1. ZrV₄S₈ [#194]: ML-r2SCAN F_vib(1000 K) -268 meV atom⁻¹